Rough figures, taken from calculations and perturbed at random

rhombohedral lithium tantalate, diffusion of interstitial Pt, doubly positive
functional: approximate r²SCAN
migration barrier (in all three dimensions): 1.46 eV

4H-SiC in P63mc, N on C's site next to interstitial F
functional: approximate HSE06
binding energy (positive if they attract) (Fermi level at mid-gap): 0.88 eV

CuAu-type InGaAs2, Sn_In–Sn_In pair, compositionally ordered alloy
functional: approximate HSE06
remark: Sn_In–Sn_In(+2) can rearrange into a lower defect
binding energy (positive if they attract) (between neutral defects): -0.34 eV

m-hafnium oxide, F_O–S_O pair
functional: approximate HSE06
remark: a level of F_O–S_O may be missing
binding energy (positive if they attract) (Fermi level at the conduction band's bottom): 0.7 eV

diamond cubic silicon in Fd-3m, No. 227, Vac_Si defect
functional: approximate HSE06
transition level below conduction band (+1/0): 1.48 eV

zinc-blende InP in F-43m, Be on In's site next to interstitial H
functional: approximate HSE06
binding energy (positive if they attract) (Be_In(-1) + H_i(+1) → Be_In–H_i(0)): 1.02 eV

wurtzite zinc oxide in P63mc, No. 186, N_O–Si_Zn pair
functional: approximate HSE06
binding energy (positive if they attract) (N_O(-1) + Si_Zn(+2) → N_O–Si_Zn(+1)): 1.08 eV

carbon in Fd-3m, No. 227, Ge_C–Si_C pair
functional: approximate HSE06
binding energy (positive if they attract) (between neutral defects): -3.07 eV

bixbyite yttrium oxide, Al_Y–Vac_O pair
functional: approximate HSE06
binding energy (positive if they attract) (Al_Y(0) + v_O(0) → Al_Y–v_O(0)): 0.59 eV

anatase titanium dioxide, Vac_O–Vac_Ti pair
functional: approximate HSE06
remark: the host may rearrange around v_O–v_Ti(+1)
transition level above valence band (+1/-2): 2.16 eV

zincblende gallium arsenide in F-43m, No. 216, Be_Ga–Cu_Ga pair
functional: approximate HSE06
binding energy (positive if they attract) (between neutral defects): 0.49 eV

wurtzite gallium nitride in P63mc, No. 186, Ge_Ga–Vac_Ga pair
functional: approximate HSE06
transition level above valence band (+1/0): 1.06 eV

HZO in Pc, No. 7, Al_Hf–Mg_Hf pair, compositionally ordered alloy
functional: approximate HSE06
remark: the host may rearrange around Al_Hf–Mg_Hf(0); the host may rearrange around Al_Hf–Mg_Hf(-1)
transition level above valence band (0/-1): 1.18 eV

w-aluminum nitride, Hf_Al–Vac_N pair
functional: approximate HSE06
transition level above valence band (+3/+2): 0.6 eV

β-silicon nitride, diffusion of interstitial Al, triply positive
functional: approximate r²SCAN
migration barrier (along [0 0 1]): 0.76 eV

corundum alumina, diffusion of interstitial Be, doubly positive
functional: approximate HSE06
migration barrier (in all three dimensions): 1.97 eV